Crystal; Space group; Functional; Total (electronic + ionic) dielectric constant
Ga2InTlN4; I-42m, no. 121; ML-r2SCAN; 15.7
HfLaSbO6; P212121, no. 19; ML-HSE06; 16.6
Al6Ag2Sb4Te3Se; Imm2; ML-HSEsol; 10.1
TiSrO2F2; Pc, no. 7; ML-r²SCANh; 27.9